Estimated by a model fitted to DFT

Q: What does estimated r²SCAN+rVV10 give for indium tantalate (010)/ferric oxide (10-11)?
A: The interface separation energy is 1.52 J m-2.

Q: What does estimated r²SCAN+rVV10 give for Fm-3m ScS(100) on Pnma NiSi(001)?
A: The interface separation energy is 1.76 J m-2.

Q: What does estimated r²SCAN+rVV10 give for iron trigallide (001)/zinc tin antimonide (100)?
A: The interface separation energy is 1.66 J m-2.

Task: estimate the estimated r²SCAN+rVV10 result for bismuth oxyselenide (112)/Ag2BaSnS4(010).
Answer: interface separation energy 0.4 J m-2

Task: estimate the estimated r²SCAN+rVV10 result for Nb3S4(10-10)/nickel(II) sulfide (02-21).
Answer: interface separation energy 1.84 J m-2

Q: What does estimated r²SCAN+rVV10 give for Pm-3m NiAl(110) on P4/mmm CoPt(001)?
A: The interface separation energy is 3.88 J m-2.

Q: What does estimated r²SCAN+rVV10 give for palladium(001)/tantalum disilicide (10−11) (C40 type) (remark: this method has passed no lab check, and failed one on pairs that react)?
A: The work of interfacial separation per unit area is 4.44 J m-2.

Q: What does estimated r²SCAN+rVV10 give for bcc tungsten(110)/LaPd3(100)?
A: The interface separation energy is 4.34 J m-2.

Q: What does estimated r²SCAN+rVV10 give for copper gallium oxide (01-12)/magnesium selenide (100)?
A: The interface separation energy is 0.65 J m-2.

Q: What does estimated r²SCAN+rVV10 give for Zr3GeO8(101)/hafnium oxide (011) [Pbca]?
A: The interface separation energy is 3.53 J m-2.

Q: What does estimated r²SCAN+rVV10 give for AuZn(110)/diplatinum silicide (101)?
A: The interface separation energy is 2.51 J m-2.

Task: estimate the estimated r²SCAN+rVV10 result for samarium(0001)/TbHg(110).
Answer: interface separation energy 2.15 J m-2